Surrogate-model predictions

| crystal | case | functional | remark | result |
|---|---|---|---|---|
| monoclinic HfO2 | nearest-neighbour configuration of Sn substituting for Hf and Lu on the Hf sublattice | surrogate HSE06 | shallow levels aren't counted | thermodynamic charge transition level (0/-1) from the valence band 0.58 eV |
| α-quartz SiO2 | Hf occupying one Si site adjacent to the Ba-on-Si substitution | ML-HSE06 | shallow levels aren't counted | energy of the -1/-2 transition above the valence band top 3.64 eV |